Ga₂₄TiSi₅O₄₈ (1 0 1) (#10)
functional: ML-DFT-r2SCAN
valence band maximum below the vacuum level: 8.09 eV

Sr6CdHf(BO3)6 (R-3), (21-34) surface
functional: ML-DFT-r2SCAN
valence band maximum below the vacuum level: 5.17 eV

Cs₂SrCa₂DyCl₁₁ (0 4 1) (#65)
functional: ML-r2SCAN+rVV10
remark: 4f levels left out
valence band maximum below the vacuum level: 7.09 eV

Zn8TeSe7 (F-43m), (110) surface
functional: ML-r2SCAN+rVV10
valence band maximum below the vacuum level: 5.86 eV